Predictions of a model fitted to DFT for materials that may not exist (not first-principles results).

Crystal  Space group  Theory  Result
Al₃Sc(111)/Pd-terminated PdCoO₂(0001)  -  ML-r²SCAN+rVV10  interfacial separation 1.90 Å
LaZrNb₂Mo₂Pt₂  I4mm  ML-r²SCAN  ε″ (interband, 1.25 eV) 39.9